# Surrogate-model predictions for materials that may not exist (not simulated directly)

K2TeSb (R-3m) | ML-r²SCAN+rVV10 | ratio of bulk modulus to shear modulus: 1.95
CsTlHgSe2 (P2/c) | ML-r²SCAN+rVV10 | estimated smallest direct gap including spin–orbit coupling (SOC): 1.45 eV
Nb2InPt5 (R3m) | ML-DFT (r2SCAN) | 44 component of the elastic stiffness tensor in Voigt notation: 53.6 GPa
MgGa4Se7 (Imm2), 300 K | ML-r²SCAN+rVV10 | lattice thermal conductivity of a polycrystal with 100 nm grains: 3.27 W/m·K
Sn2Au8Al (Immm) | ML-DFT (r2SCAN) | E_form (SOC): -0.08 eV atom⁻¹
Cs2CaS2 (P21/c) | ML-r²SCAN+rVV10 shifted to the HSE06 gap | photovoltaic efficiency limit of a 0.5 μm film from direct optical transitions: 0.1 %
CoSbCl5 (Cc) | ML-r²SCAN shifted to the HSE06 gap | photon energy hν at the 1 per micron onset of direct absorption: 3.87 eV
Si3Ge9Bi4Mo2 (P-4m2) | ML-r²SCAN+rVV10 | 12 component of the elastic stiffness tensor in Voigt notation: 43 GPa
La2Pd4ZnGe3 (P-4m2) | ML-DFT (r2SCAN) | lowest principal unscreened plasma frequency: 2.83 eV
ZrMo (Cmcm) | ML-DFT (r2SCAN) | density of states at the Fermi level: 0.93 per eV per atom
Ba3TaSb3O (Pnma) | ML-r²SCAN+rVV10 and r²SCAN | highest polar longitudinal optical phonon frequency: 620 cm^-1
Rb2SiS3 (C2/m), (11-1) slab | ML-r²SCAN+rVV10 | estimated band gap at the surface: 3.18 eV
SrYHf3Si3Pd (Pm) | ML-DFT (r2SCAN) | 11 component of the elastic stiffness tensor in Voigt notation: 179 GPa
ZrGa3Sn5Pd8 (C2/m) | ML-DFT (r2SCAN) | DOS at the Fermi level: 0.368 per eV per atom
Na2CaH4 (Pnma) | ML-DFT (r2SCAN) | dimensionless Fröhlich coupling strength for electrons: 2.57
La5Cu2In (I4/mcm) | ML-DFT (r2SCAN) | daylight transmission at 10 nm thickness: 30.1 %
Zn4SeS3 (R3m), interstitial Zn | ML-r²SCAN, against HSE06's band edges | ionisation energy of the defect's deepest level with respect to the closer band edge: 0.90 eV
strontium magnesium tantalate (P-3m1) | ML-hybrid DFT (HSE06) | mass density: 6.88 g/cm3
Ba2Nb5O9 (001) (P4/mmm) on a ZnF2 (110) (P42/mnm) substrate | ML-r²SCAN+rVV10 with HSE06 band edges (remark: this method failed a lab check) | p-type SBH: 5.72 eV
La2ZnCu2 (C2/m) | ML-DFT (r2SCAN) | volume-normalized absorption cross section of a small nanosphere in water (700–1350 nm): 4.23 μm²/μm³
Sr5Al3Ga2Ge5 (Imm2) | ML-DFT (r2SCAN) | interband imaginary permittivity ε″ at 0.75 eV: 13.5
La3Hf2Mg4Nb3Ga4 (P63/mmc) | ML-DFT (r2SCAN) | smallest principal plasma frequency: 1.86 eV
Ni5Zn6Ge (Immm) | ML-DFT (r2SCAN) | bulk modulus: 156 GPa
MnHg3S4 (Pmn21), (130) slab | ML-r²SCAN+rVV10 | mean of the two principal surface stresses (tension positive): 0.13 N/m